These calculated values have been blurred a little, so none is exact.

The short answer is that the approximate DFT-r2SCAN change in the band offsets of Si0.5Ge0.5 relative to Si for O in an interfacial interstitial site of the Si0.5Ge0.5/Si(111) heterostructure (1.95×10¹⁴ per cm²) (remark: the alloy is an ordered stand-in) is about 0.0 eV.
Method: approximate r2SCAN+rVV10 with HSE06 band edges; property: valence band discontinuity ΔEv (positive if higher in Si3N4); structure: trigonal Si3N4(10-10)/cubic Ge(110); value: -2.4 eV.
Approximate r2SCAN+rVV10 with HSE06 band edges puts the conduction band discontinuity ΔEc (positive if higher in BaMg2Sb2) for P-3m1 BaMg2Sb2(10-11) on Pbcn AlTaO4(010) at -0.1 eV.
Here the (2-/3-) level relative to the valence band maximum for a complex of a fluorine-on-carbon substitution and a silicon-site vacancy (F_C–V_Si) in 4H-silicon carbide is given by approximate DFT-r2SCAN as about 2.49 eV.
The value we adopt for the approximate DFT-r2SCAN pairing energy (> 0 is attractive) for Na_Zn^- + V_Zn^+ -> (Na_Zn-V_Zn)^0 of a complex of a sodium-on-zinc substitution and a zinc-site vacancy (Na_Zn–V_Zn) in zinc-blende ZnS (remark: the host may rearrange around Na_Zn–v_Zn(0); Na_Zn–v_Zn can rearrange into a lower defect; the host may rearrange around v_Zn(+1)) is 1.28 eV.
For fluorine diffusing interstitially in boron nitride (F-43m, zinc-blende, q = -1) (remark: r2SCAN's barrier changed by -0.42 eV from the smaller supercell to the larger, so it may not be converged in the cell's size), the approximate DFT-HSE06 3D migration barrier is about 1.1 eV.
The migration barrier ΔEm in all three dimensions (upper limit) obtained with approximate DFT-r2SCAN for nickel diffusing interstitially in germania (P42/mnm, rutile, q = +2, unpaired electrons: 2) (remark: By the program's test, r2SCAN's top is a crossing of two electronic states, and not a smooth saddle) is about 2.96 eV.
Applied to a vertical LaOCl/HfSeS heterostructure of monolayers (remark: this method failed a lab check: barrier for holes), approximate r2SCAN+rVV10 with HSE06 band edges gives the valence band discontinuity ΔEv (positive if higher in HfSeS) as about 1.61 eV.
The table lists the approximate DFT-HSE06 pairing energy (> 0 is attractive) for neutral defects for Hf on Ge's site next to interstitial H in α-quartz GeO2 (P3121) as -0.36 eV.
The short answer is that the approximate HSE06 (VASP, unrelaxed) E_seg relative to the bulk for a substitutional indium dopant at the amorphous-Ti0.50Si0.50-on-Si contact (wide sample 10, atomic layer 1, Si site 1, neighbouring atoms: 1 Ti and 4 Si) is about -1.13 eV.
For a substitutional Tl impurity (Ge or Si site) at the Ge-on-Si(111) interface (1.95×10¹⁴ per cm²), approximate DFT-r2SCAN gives the E_seg (from bulk Ge) as about 0.02 eV.
Turning to Si_Al or Si_Ga at the Al0.25Ga0.75N/GaN(0001) interface (2.85×10¹⁴ per cm²), the approximate DFT-r2SCAN impurity energy on the gallium sublattice in the fifth atomic plane of GaN, referenced to the principal interfacial site amounts to about -0.05 eV.
Result for Ta on Hf's site next to Y on Hf's site in HfO2 (Pca21), approximate DFT-HSE06 level, pairing energy (> 0 is attractive) for Ta_Hf^+ + Y_Hf^- -> (Ta_Hf-Y_Hf)^0: 0.35 eV.
